Values estimated by a neural network for real and hypothetical materials (not simulated directly)

1. tetragonal TiSn2S4(100) surface [P4_2/mbc]: ML-r2SCAN surface energy 0.16 J/m2
2. tetragonal LiSr2IrO6(100) surface [I4/m]: ML-r2SCAN surface energy 0.81 J/m2
3. monoclinic Lu6Se2S(010) surface [P2_1/c]: ML-r2SCAN surface energy 1.03 J/m2
4. orthorhombic HfFeCo(013) surface [Imma]: ML-r2SCAN surface energy 2.56 J/m2
5. HgGa2SiO6 [C2], (110) surface: ML-r2SCAN surface energy 0.83 J/m2
6. hexagonal Ni5Ga3(10-11) surface [P6_3/mmc]: ML-r2SCAN surface energy 1.81 J/m2
7. Ag5BrCl4 [R-3m], (10-11) surface: ML-r2SCAN surface energy 0.22 J/m2
8. cubic In15Ni16Zn(100) surface [Fm-3m]: ML-r2SCAN surface energy 1.35 J/m2